# A fitted model's guesses

With ML-r2SCAN+rVV10, we obtain for amorphous Al23.3Si9.5Mg5.1Ca1.6O60.6 (remark: a learned potential made the glass) a formation energy E_f of -3.13 eV per atom.
With ML-r²SCAN, we obtain for iron-aluminum-zinc glass (78 at.% Fe, 12 at.% Al and 10 at.% Zn) (remark: a learned potential made the glass) a formation energy E_f of 0.05 eV per atom.
Calculations on iron-silicon-boron glass (83 at.% Fe, 6 at.% Si and 11 at.% B) with ML-r²SCAN (remark: a learned potential made the glass) yield a formation energy E_f of 0.03 eV per atom.
With ML-r2SCAN+rVV10, we obtain for amorphous Hf17.3Zn12.8Ge7.5O62.4 (remark: a learned potential made the glass) a formation energy E_f of -2.72 eV per atom.